Output of a DFT surrogate for real and hypothetical materials (not simulated directly):

When Pt3TiCa4Si4O20 (No. 2) is calculated with ML-PBE0, the static dielectric constant is 12.2.